S diffusing interstitially in Ac₂SnS₅ in P2₁/m, monoclinic (path: the easiest) was studied in ML-r²SCAN+rVV10 on a learned potential's paths, where its Em equals 0.61 eV.
Within ML-r²SCAN+rVV10 on a learned potential's paths, Li diffusion via vacancies in LiIn₃AlGeSb₃ in Cm, monoclinic (ion charge: 3, path: the easiest) is found to have an Em of 1.13 eV.
Within ML-r²SCAN on a learned potential's paths, Ag diffusion via vacancies in Ag₇Pd₅ in C2/m, monoclinic (path: the easiest) is found to have an Em of 0.69 eV.
In diffusion via vacancies in LaHfIn₂O₈ in Pca2₁, orthorhombic (ion charge: 3, path: the easiest) was studied in ML-r²SCAN on a learned potential's paths, where its Em equals 1.73 eV.
Within ML-r²SCAN on a learned potential's paths, Ca diffusion via vacancies in calcium pyrophosphate (Ca₂P₂O₇) in P-1, triclinic (ion charge: 2, path: the easiest) is found to have an Em of 1.61 eV.
Within ML-HSE06 on a learned potential's paths, O migration by the vacancy mechanism in BeO in F-43m (charge: -2, path: the easiest) is found to have an Em of 2.58 eV.
Zn diffusion via vacancies in ordered Cd₀.₁₂₅Zn₀.₈₇₅S in F-43m, cubic (ion charge: 2, path: the easiest) was studied in ML-HSE06 on a learned potential's paths, where its Em equals 1.28 eV.
Within ML-r²SCAN on a learned potential's paths, Sr diffusing interstitially in SrZrWO₆ in C2/m, monoclinic (ion charge: 2, path: the easiest) is found to have an Em of 0.90 eV.
Ag diffusing interstitially in YAgGa in C2/m, monoclinic (path: the easiest) was studied in ML-r²SCAN on a learned potential's paths, where its Em equals 0.30 eV.
Within ML-r²SCAN+U on a learned potential's paths, Te diffusion via vacancies in Rh₂TeO₆ in P4₂/mnm, tetragonal (ion charge: 2, path: the easiest) is found to have an Em of 2.85 eV.
Within ML-r²SCAN on a learned potential's paths, Y diffusing interstitially in LaY in P6₃/mmc, hexagonal (path: the easiest) is found to have an Em of 0.29 eV.
Mg diffusing interstitially in Mg₂CdS₃ in C2/m, monoclinic (ion charge: 3, path: the easiest) was studied in ML-r²SCAN+rVV10 on a learned potential's paths, where its Em equals 0.80 eV.
Within ML-r²SCAN on a learned potential's paths, N diffusing interstitially in Sc₅TiN₅ in C2/m, monoclinic (path: the easiest) is found to have an Em of 2.70 eV.
Mg migration by the interstitial mechanism in MgTe in F-43m (charge: 2, path: the easiest) was studied in ML-r²SCAN on a learned potential's paths, where its Em equals 0.73 eV.
Ni diffusing interstitially in NiTi₂O₅ in Cmcm, orthorhombic (ion charge: 2, path: the easiest) was studied in ML-HSE06 on a learned potential's paths, where its Em equals 1.39 eV.
Cd diffusing interstitially in MgCdInCuS₄ in Pmn2₁, orthorhombic (ion charge: 1, path: the easiest) was studied in ML-r²SCAN on a learned potential's paths, where its Em equals 0.39 eV.
Y diffusion via vacancies in NaYMg₂S₄ in P-3m1, trigonal (ion charge: 3, path: the easiest) was studied in ML-HSE06 on a learned potential's paths, where its Em equals 1.77 eV.
Within ML-r²SCAN on a learned potential's paths, Zn diffusing interstitially in ZnYbGaO₄ in R3m, rhombohedral (ion charge: 2, path: the easiest) is found to have an Em of 0.43 eV.
Ba diffusion via vacancies in Ba₂CrZrO₆ in I4/mmm, tetragonal (ion charge: 3, path: the easiest) was studied in ML-HSE06 on a learned potential's paths, where its Em equals 3.94 eV.
Within ML-r²SCAN on a learned potential's paths, Pu diffusion via vacancies in Pu₃CuO₇ in C222₁, orthorhombic (ion charge: 3, path: the easiest) is found to have an Em of 2.51 eV.
Mg migration by the vacancy mechanism in MgO in Pbcm (charge: 2, path: the easiest) was studied in ML-r²SCAN+rVV10 on a learned potential's paths, where its Em equals 1.05 eV.
Within ML-r²SCAN on a learned potential's paths, Ni migration by the vacancy mechanism in La2Ni4GaSn in P-3m1 (path: the easiest) is found to have an Em of 1.08 eV.
B migration by the vacancy mechanism in B3GaSb4 in P-43m (charge: 3, path: the easiest) was studied in ML-r²SCAN+rVV10 on a learned potential's paths, where its Em equals 2.62 eV.
Within ML-r²SCAN on a learned potential's paths, Cs migration by the interstitial mechanism in CsRbAt2O6 in Pm (charge: 2, path: the easiest) is found to have an Em of 0.26 eV.